Compound; Functional; Density [g/cm³]
amorphous Sb72Sc28 oxide; an ML model of a learned potential; 4.31